Machine-learning estimates, not calculations

According to surrogate HSE, the Sn_Ga–Mo_Ga center in monoclinic gallium oxide has a binding energy (positive if they attract) (Mo_Ga(+2) + Sn_Ga(+1) → Mo_Ga–Sn_Ga(+3)) of -0.72 eV.

At the ML-predicted r²SCAN level, interstitial Al (Al_i) diffusion in hafnium oxide (space group P21/c) (monoclinic, 1+ charge state) shows a migration barrier of 2.54 eV.

At the estimated HSE level, the Si_In–K_In center in bixbyite indium oxide (space group Ia-3) shows a binding energy (positive if they attract) (K_In(0) + Si_In(+1) → K_In–Si_In(+1)) of 1.23 eV.

At the ML-HSE level, the Zn_Al–Ga_Al center in theta-alumina shows a binding energy (positive if they attract) (Fermi level at the conduction band's bottom) of -0.01 eV.

At the ML-estimated HSE level, the N_i–Sr_Zr center in monoclinic zirconia shows a binding energy (positive if they attract) (Fermi level at the host's own trapped hole's level) of 0.59 eV.

According to ML-r²SCAN, migration of the Mg_Zn–V_Zn pair in zinc telluride (2- charge state) has a migration barrier of 1.28 eV.

According to ML-estimated r²SCAN, migration of the Mn_Ti–V_Ti pair in titanium dioxide (space group P42/mnm) (rutile, 1- charge state) has a migration barrier of 2.11 eV.

According to surrogate r²SCAN, As migration by the interstitial mechanism in SnO (space group P4/nmm) (tetragonal, charge +1) has a migration barrier of 0.87 eV.